Output of a DFT surrogate for real and hypothetical materials (not simulated directly):

ML-HSE06 + SOC run on MgTe/Ge on Zn0.1875Mg0.8125S(001) (remark: this method failed a lab check) finished: conduction band offset E_c(Ge) − E_c(MgTe) = -0.26 eV
ML-HSE06 + SOC run on InAs0.9375P0.0625/GaSb on AlSb(110) (remark: this method failed a lab check) finished: conduction band offset E_c(GaSb) − E_c(InAs0.9375P0.0625) = 0.86 eV
ML-HSE06 + SOC run on AlAs1−xSbx (x = 0.3125)/InxGa1−xAs (x = 0.5) on In0.875Al0.125P(001) (remark: this method failed a lab check) finished: conduction band offset E_c(In0.5Ga0.5As) − E_c(AlAs0.6875Sb0.3125) = -0.71 eV
ML-HSE06 + SOC run on In0.25Ga0.75As0.75P0.25/Hg0.625Cd0.375S0.875Te0.125 on Ge(110) (remark: this method failed a lab check) finished: conduction band offset E_c(Hg0.625Cd0.375S0.875Te0.125) − E_c(In0.25Ga0.75As0.75P0.25) = -0.92 eV